Approximate values: calculated results with some random noise added.

The predicted association energy for neutral defects (energy cost of separating the pair) for zinc replacing gallium paired with aluminum replacing gallium in gallium nitride GaN, using approximate HSE06 hybrid DFT, is 0.01 eV.
For the association energy for neutral defects (energy cost of separating the pair) of zinc replacing gallium paired with silicon replacing arsenic in gallium arsenide GaAs, approximate HSE06 hybrid DFT yields about 0.10 eV.
The table lists the approximate HSE06 hybrid DFT association energy for neutral defects (energy cost of separating the pair) for silicon on a lattice site paired with aluminum on a lattice site in Ge as about -0.3 eV.
Density functional theory with approximate HSE06 hybrid DFT puts the association energy for neutral defects (energy cost of separating the pair) for zirconium replacing lanthanum paired with strontium replacing lanthanum in hexagonal La$_{2}$O$_{3}$ (P$\bar{3}$m1, No. 164) (remark: a level of Zr_La(0) may be missing) at about 5.39 eV.
Estimated association energy for neutral defects (energy cost of separating the pair) for the hydrogen interstitial paired with the hydrogen interstitial in bixbyite Sc$_{2}$O$_{3}$ (approximate HSE06 hybrid DFT): about 3.97 eV.
The predicted association energy for neutral defects (energy cost of separating the pair) for a zinc vacancy defect paired with chlorine replacing tellurium in zinc telluride ZnTe, using approximate HSE06 hybrid DFT, is 2.9 eV.
The approximate HSE06 hybrid DFT value of the association energy for neutral defects (energy cost of separating the pair) for Zn on Si's site next to interstitial Co in diamond cubic Si (Fd-3m) is about 1.95 eV.
Turning to tellurium replacing arsenic paired with an arsenic antisite on the gallium site in gallium arsenide GaAs, the approximate HSE06 hybrid DFT association energy for neutral defects (energy cost of separating the pair) amounts to 0.65 eV.
Turning to magnesium replacing silicon paired with germanium replacing silicon in α-quartz SiO$_{2}$ (P3$_{2}$21, No. 154) (remark: the host may rearrange around Mg_Si(0)), the approximate HSE06 hybrid DFT association energy for neutral defects (energy cost of separating the pair) amounts to -0.03 eV.
According to approximate HSE06 hybrid DFT, the association energy for neutral defects (energy cost of separating the pair) for lithium replacing aluminum paired with carbon replacing nitrogen in aluminum nitride AlN (remark: C_N–Li_Al can rearrange into a lower defect) equals about 1.38 eV.
Approximate HSE06 hybrid DFT puts the association energy for neutral defects (energy cost of separating the pair) for a germanium vacancy defect paired with arsenic replacing silicon in zinc-blende Si$_{0.5}$Ge$_{0.5}$ (F$\bar{4}$3m, No. 216, ordered alloy) (remark: As_Si–v_Ge(0) can rearrange into a lower defect; v_Ge(0) can rearrange into a lower defect) at about 1.74 eV.
The entry for germanium replacing aluminum paired with calcium replacing aluminum in corundum (Al$_{2}$O$_{3}$) records the approximate HSE06 hybrid DFT association energy for neutral defects (energy cost of separating the pair) as about 5.62 eV.
Property: association energy for neutral defects (energy cost of separating the pair); system: S on O's site next to Zn on Ga's site in β-Ga2O3 (C2/m); approximate HSE06 hybrid DFT value: 1.18 eV.
Note that the approximate HSE06 hybrid DFT association energy for neutral defects (energy cost of separating the pair) for silicon replacing hafnium paired with sulfur replacing oxygen in monoclinic HfO$_{2}$ (P2$_{1}$/c, No. 14) (remark: a level of S_O–Si_Hf may be missing) is 1.96 eV.
According to approximate HSE06 hybrid DFT, the association energy for neutral defects (energy cost of separating the pair) for a gallium interstitial paired with iron replacing gallium in gallium nitride GaN (remark: Fe_Ga–Ga_i(+1) has rearranged away from the named sites) equals 3.5 eV.
At the approximate HSE06 hybrid DFT level, the association energy for neutral defects (energy cost of separating the pair) for an oxygen vacancy defect paired with magnesium replacing scandium in bixbyite Sc$_{2}$O$_{3}$ is about 4.6 eV.
The approximate HSE06 hybrid DFT association energy for neutral defects (energy cost of separating the pair) for an oxygen vacancy defect paired with indium replacing zinc in zinc oxide ZnO is 0.56 eV.
